{"formula": "YSn3 on SiGe(110)", "xc": "ML-r2SCAN", "interfacial energy [J/m²]": 0.4}
{"formula": "Ti2Ga3 on 3C-SiC(001)", "xc": "ML-r2SCAN", "interfacial energy [J/m²]": 2.0}
{"formula": "sodium gold zirconium selenide (NaAuZrSe3)", "sg": "Pnma", "xc": "ML-r2SCAN", "predicted band gap [eV]": 0.6}
{"formula": "NaAgNpS3", "sg": "P21/m", "xc": "ML-r2SCAN+rVV10", "shear modulus of elasticity [GPa]": 18}